crystal & symmetry & functional & estimated electronic band gap [eV] \\
\hline
LaYZn2Ge2 & P-3m1 & ML-HSE06 & 0.0 \\